# Neural-network predictions for known or invented materials (not calculations)

[ML-r2SCAN+U] O4Pd2Si (Pnma), Pd and Si on each other's sites, charge: 0: ΔE for site exchange of a nearby atom pair = 4.84 eV
[ML-r²SCAN] nickel orthotitanate (I-42d), Ti and Ni on each other's sites, charge: 0: ΔE for site exchange of a nearby atom pair = 1.25 eV
[ML-r²SCAN] BaCrO3 (P4/mbm), Cr and Ba on each other's sites, charge: 0: ΔE for site exchange of a nearby atom pair = 5.68 eV
[ML-r²SCAN] Cu4GePt (F-43m), Pt and Ge on each other's sites, charge: 0: ΔE for site exchange of a nearby atom pair = 0.52 eV